Estimates for ideal, clean interfaces

[estimated r2SCAN+rVV10] Ni2Si(101) covered by RuAl(111): ideal work of separation = 4.66 J/m^2
[estimated r2SCAN+rVV10] ZnTiO3(0001) covered by Na3As(10-10): ideal work of separation = 1.74 J/m^2
[estimated r2SCAN+rVV10] TlInSe2(100) covered by ThCu2P2(0001): ideal work of separation = 0.58 J/m^2
[estimated r2SCAN+rVV10] Cu3Sn(001) covered by SrPd5(10-10): ideal work of separation = 3.12 J/m^2
[estimated r2SCAN+rVV10] Au(110) covered by SrNb4O6(001): ideal work of separation = 1.72 J/m^2
[estimated r2SCAN+rVV10] Zr5Si3(10-10) covered by Au(110): ideal work of separation = 3.87 J/m^2
[estimated r2SCAN+rVV10] CuSbS2(001) covered by monoclinic ZrO2(110): ideal work of separation = 0.58 J/m^2
[estimated r2SCAN+rVV10] LaZn5(0001) covered by ErMg(111): ideal work of separation = 3.01 J/m^2
[estimated r2SCAN+rVV10] V3B2(100) covered by LaS(100): ideal work of separation = 2.41 J/m^2
[estimated r2SCAN+rVV10] NiAl(111) covered by Ta4AlC3(0001): ideal work of separation = 4.5 J/m^2
[estimated r2SCAN+rVV10] Pmmn CuTe(001) on P-4m2 AlInAs2(001) [zincblende (100)] (remark: this method failed a lab check: work of separation): ideal work of separation = 0.37 J/m^2
[estimated r2SCAN+rVV10] P63/mmc Ru(0001) on Pnma SnSe(100) (remark: this method failed a lab check: work of separation): ideal work of separation = 1.79 J/m^2
[estimated r2SCAN+rVV10] film of Ag(111) on PtSi(111) (MnP structure) (remark: this method has passed no lab check, and failed one on pairs that react): ideal work of separation = 2.1 J/m^2
[estimated r2SCAN+rVV10] Mo(111) covered by YIr2(100): ideal work of separation = 4.34 J/m^2
[estimated r2SCAN+rVV10] I4/mmm In(101) on Pm-3m VTc(111): ideal work of separation = 3.2 J/m^2
[estimated r2SCAN+rVV10] InP(111)A covered by WC(10-10) (remark: this method failed a lab check: work of separation): ideal work of separation = 1.98 J/m^2